Surrogate-model predictions

| Compound | Method | Remark | Separation work [J/m2] |
|---|---|---|---|
| P63/mmc Ru(10-11) on F-43m ZnS(100) | ML-r²SCAN+rVV10 | this method failed a lab check: work of separation | 2.49 |
| Pm-3m TmIn3(100) on P4/nmm ZrSiSe(001) | ML-r²SCAN+rVV10 | - | 0.95 |
| In(110)/CsCuO(100) stack | ML-r²SCAN+rVV10 | this method failed a lab check: work of separation | 0.65 |
| Pnma PtGe(101) on I4/mmm OsAl2(101) | ML-r²SCAN+rVV10 | this method failed a lab check: work of separation | 3.08 |